Learned estimates of DFT results for real and hypothetical materials

crystal	method	remark	n-type Schottky barrier [eV]
Pm-3m VRh3 (100)/Fm-3m KH (110) interface, fit 4	ML-r²SCAN+rVV10 with HSE06 band edges	this method failed a lab check	0.57
P2_1/m Ir4Si5 (100)/P-4m2 InGaP2 (100) [zincblende (110)] interface	ML-r²SCAN+rVV10 with HSE06 band edges	this method failed a lab check	0.99
Fm-3m Pb (111)/P-6m2 InSe (0001) interface	ML-r²SCAN+rVV10 with HSE06 band edges	this method failed a lab check	-0.32
R-3m Pt3Te4 (0001)/P6_3/mmc MoSe2 (0001) interface	ML-r²SCAN+rVV10 with HSE06 band edges	this method failed a lab check	0.72
P-3m1 Sb2Te (0001)/P6_3/mmc Sc2O2S (0001) interface	ML-r²SCAN+rVV10 with HSE06 band edges	this method failed a lab check	1.65
Fm-3m Ag(111) on P21/c La2Si2O7(001)	ML-r²SCAN+rVV10 with HSE06 band edges	this method failed a lab check	3.17
Pm-3m CuAu3 (110)/Pnnm CaBr2 (100) interface	ML-r²SCAN+rVV10 with HSE06 band edges	this method failed a lab check	2.98
Pm-3m YAg (100)/P4_2/ncm AuI (001) interface	ML-r²SCAN+rVV10 with HSE06 band edges	this method failed a lab check	1.48
P4/mmm Sr2Nb5O9(001) on R-3m RbLaS2(10-14)	ML-r²SCAN+rVV10 with HSE06 band edges	this method failed a lab check	0.92
R-3m PtCoO2 (0001)/Fm-3m CaO (100) interface, fit 2	ML-r²SCAN+rVV10 with HSE06 band edges	this method failed a lab check	2.04
Pnma IrSi(101) on Ia-3 Gd2O3(110)	ML-r²SCAN+rVV10 with HSE06 band edges	this method failed a lab check; 4f levels left out	1.85
I4_1/amd WB (001)/R-3m Ba2NF (10-14) interface	ML-r²SCAN+rVV10 with HSE06 band edges	this method failed a lab check	0.59
P-6m2 MoP (10-10)/P4/nmm AgLaOS (001) interface	ML-r²SCAN+rVV10 with HSE06 band edges	this method failed a lab check	2.05
Pnma IrSi (010)/Fm-3m CaO (100) interface	ML-r²SCAN+rVV10 with HSE06 band edges	this method failed a lab check	1.85
P6_3/mmc TiSe (10-10)/P6_3/mmc InSe (0001) interface	ML-r²SCAN+rVV10 with HSE06 band edges	this method failed a lab check	-0.28
P-62m TaN (10-11)/P6_3/mmc WSe2 (0001) interface	ML-r²SCAN+rVV10 with HSE06 band edges	this method failed a lab check	0.40
P-6m2 MoP (10-10)/F-43m ErNiSb (110) interface	ML-r²SCAN+rVV10 with HSE06 band edges	this method failed a lab check; 4f levels left out	0.10
P6/mmm YSi2(11-20) on Pbam Ca2SnO4(010)	ML-r²SCAN+rVV10 with HSE06 band edges	this method failed a lab check	0.79
Fm-3m Fe3Si (111)/R-3m NaTmS2 (10-14) interface	ML-r²SCAN+rVV10 with HSE06 band edges	this method failed a lab check; 4f levels left out	0.69
P6_3/mmc Mg (0001)/Fm-3m LiBr (100) interface	ML-r²SCAN+rVV10 with HSE06 band edges	this method failed a lab check	2.71
P63/mmc Co(10-10) on F-43m BeSe(110)	ML-r²SCAN+rVV10 with HSE06 band edges	this method failed a lab check	1.46
Cmc2_1 WP2 (111)/P4/nmm SnO (001) interface	ML-r²SCAN+rVV10 with HSE06 band edges	this method failed a lab check	-0.17
P63/mmc Tb(10-10) on Pm-3m CsAu(110)	ML-r²SCAN+rVV10 with HSE06 band edges	this method failed a lab check; 4f levels left out	-0.14
Pnma PdSi (111)/Cmce BaSiN2 (010) interface	ML-r²SCAN+rVV10 with HSE06 band edges	this method failed a lab check	3.43
P-6m2 MoC (10-10)/Pm-3m BaZrO3 (110) interface, fit 3	ML-r²SCAN+rVV10 with HSE06 band edges	this method failed a lab check	1.14
P63/mmc Ti(0001) on Pnma SrCO3(101)	ML-r²SCAN+rVV10 with HSE06 band edges	this method failed a lab check	1.29
R-3m PtCoO2(01-12) on Ia-3 Mg3P2(110)	ML-r²SCAN+rVV10 with HSE06 band edges	this method failed a lab check	0.88
Pm-3m HoMg (110)/F-43m BAs (110) interface	ML-r²SCAN+rVV10 with HSE06 band edges	this method failed a lab check; 4f levels left out	1.27
Pm-3m HfRu (110)/Pm-3m PbTiO3 (100) interface	ML-r²SCAN+rVV10 with HSE06 band edges	this method failed a lab check	0.14
Fm-3m ZrN (100)/I4_1/amd ThCl4 (001) interface	ML-r²SCAN+rVV10 with HSE06 band edges	this method failed a lab check	0.43
Fd-3m HfW2 (100)/P4_2/mnm SnO2 (100) interface	ML-r²SCAN+rVV10 with HSE06 band edges	this method failed a lab check	-0.53
R32 Ni3S2 (01-12)/F-43m InP (110) interface, fit 3	ML-r²SCAN+rVV10 with HSE06 band edges	this method failed a lab check	0.43